ML-r²SCAN+SOC gives CsTiAgTe₃ (No. 15) a conduction spin splitting coefficient α of 0.0000 eV Å.
ML-r²SCAN+SOC predicts that Ac4Ge2ICl3 (C2) has a conduction spin splitting coefficient α of 0.1464 eV Å.
ML-r²SCAN+SOC predicts that CRb4FMgNa3O7P2 (P21/m) has a conduction spin splitting coefficient α of 0.0000 eV Å.
ML-r²SCAN+SOC gives NaWO₃F (No. 11) a conduction spin splitting coefficient α of 0.0000 eV Å.